ML-r2SCAN gives Se and Y on each other's sites in rhombohedral Y$_{16}$Nb$_{3}$C$_{2}$Se$_{8}$S$_{10}$ (space group R-3m, #166) (charge: 0) an antisite pair formation energy (nearby sites) of 6.39 eV. ML-r2SCAN predicts that the Nb_Ti + Ti_Nb antisite pair in titanium niobium gold nitride (Ti6Nb6AuN) (space group Aea2, No. 41) (charge: 0) has an antisite pair formation energy (nearby sites) of 0.01 eV. ML-r2SCAN+rVV10 predicts that Ba2GeS4 (space group Ama2) has a K$_{0}$ of 35.2 GPa. ML-r2SCAN gives the (110) surface of Ca2YMoO5N (space group Cmc21) an E$_{vac}$ − E$_{VBM}$ of 5.61 eV. ML-r2SCAN gives the tetragonal Sc$_{3}$Pt$_{2}$Au$_{2}$(001) surface (space group I4/mmm, #139) a work function of 4.74 eV. ML-r2SCAN+rVV10 gives the orthorhombic NbW$_{2}$Mo$_{3}$(111) surface (space group Cmmm, #65) an E$_{surf}$ of 3.59 J/m². ML-r2SCAN with HSE06's shift predicts that non-crystalline Ge$_{12}$Se$_{32}$Te$_{56}$ (remark: a learned potential made the glass; this method failed a lab check) has a predicted E$_{Tauc}$ of 0.78 eV. ML-r2SCAN and r2SCAN+rVV10 gives monoclinic Cu$_{2}$MgIn$_{2}$S$_{5}$ (space group Cm, #8) an electronic dielectric constant of 7.25. ML-r2SCAN+rVV10 gives rhombohedral BaLiZn$_{16}$Sn (space group R3m, #160) a Drude plasma frequency of 4.33 eV. ML-HSE06 gives an O interstitial in cubic CaLa$_{2}$O$_{4}$ (space group Fd-3m, #227) (remark: further charges may be stable) a (+/0) CTL above the VBM of 0.59 eV. ML-r2SCAN+rVV10 predicts that non-crystalline Bi$_{0.62}$Hf$_{0.19}$Zr$_{0.16}$Si$_{0.03}$O$_{1.69}$ (remark: a learned potential made the glass) has a per-atom formation energy of -2.29 eV/atom. ML-r2SCAN gives non-crystalline La$_{0.61}$Ti$_{0.23}$Al$_{0.09}$Hf$_{0.07}$O$_{1.65}$ (remark: a learned potential made the glass) a static relative permittivity of 23.2. ML-r2SCAN+rVV10 gives monoclinic Tl$_{3}$Zn$_{2}$PaTe$_{6}$ (space group C2/m, #12) a predicted band gap of 0.80 eV. ML-r2SCAN predicts that LaGd6Cu8Ge12 (space group P-3m1) has a shear modulus μ of 58 GPa. ML-r2SCAN+rVV10 with HSE06 band edges gives P63/mmc LaSeF(10-10) on F-43m BeS(110) a valence band lineup (film measured from the substrate) of 0.86 eV. ML-r2SCAN gives monoclinic KRbAlTlSb$_{2}$ (space group Cm, #8) a κ$_{L}$ (avg., isotopically pure, 300 K, r2SCAN-BTE) of 0.56 W m⁻¹ K⁻¹. ML-r2SCAN gives trigonal LaAlAs$_{2}$ (space group P3m1, #156) a formation energy per atom of -1.05 eV/atom. ML-r2SCAN+rVV10 with HSE06 band edges predicts that Hf(0001) on a LiGaO$_{2}$(100) substrate has an n-type barrier height of 0.78 eV. ML-BEEF-vdW, on RPBE's structures predicts that the rhombohedral Y$_{2}$RhSe(01-15) surface (space group R-3m, #166) has a ΔE$_{ads}$ of H* (DFT, BEEF-vdW) of -0.59 eV. ML-GW (G0W0@r2SCAN) predicts that orthorhombic SeS$_{3}$ (space group Pbcm, #57) has a predicted band gap of 3.05 eV. an ML model of a dielectric-dependent hybrid+SOC gives β-Ga2O3/β-Al0.25Ga1.75O3 on β-In2O3(001) (remark: this method failed a lab check) a conduction band lineup (second layer measured from the first layer) of 0.15 eV. ML-r2SCAN+U gives monoclinic GeLaMnNbO$_{6}$ (space group P2$_{1}$, #4) a K$_{0}$ of 119 GPa. ML-r2SCAN+rVV10 with HSE06 band edges predicts that a VS$_{2}$ contact to single-layer ZrS$_{2}$ (remark: this method failed a lab check) has an n-type barrier height of 0.59 eV. ML-RPBE predicts that the tetragonal CsFeF$_{4}$(001) surface (space group P4/mmm, #123) has a RPBE ΔE$_{ads}$(*N) of 3.59 eV. ML-r2SCAN+rVV10 with HSE06 band edges gives an As(01-12) contact to single-layer PdSe$_{2}$ (remark: this method failed a lab check) an n-type barrier height of 0.88 eV. ML-r2SCAN predicts that non-crystalline Ti$_{0.45}$Hf$_{0.44}$Bi$_{0.11}$O$_{1.945}$ (remark: a learned potential made the glass) has a static relative permittivity of 24.4. ML-r2SCAN+rVV10 gives the monoclinic Sr$_{3}$Sn$_{2}$Se$_{5}$(10-1) surface (space group C2/m, #12) an E$_{vac}$ − E$_{VBM}$ of 4.19 eV. ML-r2SCAN+rVV10 gives the tetragonal La$_{5}$Fe$_{2}$Ni$_{3}$Sb$_{10}$(100) surface (space group P4/m, #83) a work function of 3.92 eV. ML-r2SCAN gives Hf3ZrN2 (space group Pm) a room-temperature resistivity of 31.6 μΩ-cm. ML-r2SCAN predicts that Rh7PdZn6Te (space group Pmm2) has a Drude plasma frequency of 4.36 eV. ML-r2SCAN+rVV10 predicts that the (20-21) surface of Y3Pd2Tl3 (space group P-62m) has an E$_{surf}$ of 1.24 J/m². ML-r2SCAN predicts that cubic Sr$_{9}$Ca$_{6}$Ir$_{3}$SeO$_{23}$ (space group Fm-3m, #225) has an electronic dielectric constant of 4.69.